Keep in mind that the ML-estimated lattice parameter of EuCoPO (P4/nmm) is 4.545 Å.
Note that the room-temperature ML-estimated characteristic Debye temperature of Zr3Si is 190 K.
The room-temperature ML-estimated enthalpy of formation in strontium monofluorophosphate is -3.28 eV/atom.
Take the ML-estimated enthalpy of formation of Ti3Ir5 to be -0.82 eV/atom.
Assume the ML-estimated enthalpy of formation of La4Ni4Sn is -0.46 eV per atom.
For Ga0.45Cd0.46Sb0.54Te0.55: ML-estimated electron affinity ≈ 3.79 eV
One useful number: Zn0.9408Cd0.0192Cu0.03Pb0.01CO3 has an ML-estimated bulk modulus of 140 GPa.
As for cesium hexafluorostannate, its ML-estimated elastic constant C33 is 36.4 GPa.